Surrogate-model predictions

polar orthorhombic HfO2, complex of Si at a site normally held by O and a single Be atom replacing Hf at nearest-neighbour separation by ML-predicted HSE06 (remark: shallow levels aren't counted) → +4/+2 level, VBM-referenced 2.65 eV